compound, symmetry, theory, T_lum (film thickness 10 nm) [%]
MgIr2Cu, C2/m, ML-r²SCAN, 19
Mn2Pt9Si, P4/mmm, ML-r²SCAN, 14
Ca7MgZr2N2, Fmm2, ML-r²SCAN, 51
O3In, P6_3/mmc, ML-r²SCAN, 86